Neural-network predictions (not calculations).

We ran ML-r2SCAN with HSE06 band edges on a NiP/AlN(0001) Schottky contact (remark: this method failed a lab check) and found that its n-type Schottky barrier height is 2.43 eV.

When a PdGe/GaN(0001) Schottky contact is calculated with ML-r2SCAN with HSE06 band edges (remark: this method failed a lab check), the n-type Schottky barrier height is 1.21 eV.

When a Nb3Ge/ZnO(000-1) Schottky contact is calculated with ML-r2SCAN with HSE06 band edges (remark: this method failed a lab check), the n-type Schottky barrier height is 0.18 eV.

When Pd5In3 on c-BN(110) is calculated with ML-r2SCAN with HSE06 band edges (remark: this method failed a lab check), the n-type Schottky barrier height is 2.40 eV.